Estimated by a model fitted to DFT

| Formula | Case | Functional | Remark | Thermodynamic +4/+3 level above the valence band [eV] |
|---|---|---|---|---|
| rock-salt MgO | Ti on the Mg sublattice immediately neighbouring the O_Mg substitutional defect | ML-HSE06 | shallow levels aren't counted | 1.15 |